Machine-learning estimates, not calculations

Task: estimate the ML-r2SCAN+rVV10 result for P21/c Sr2B2O5(001) on F-43m GaSb(110).
Answer: work of separation 0.42 J/m²

Task: estimate the ML-r2SCAN+rVV10 result for R32 Ni3S2(10-11) on P6/mmm LaCu2(10-11).
Answer: work of separation 2.25 J/m²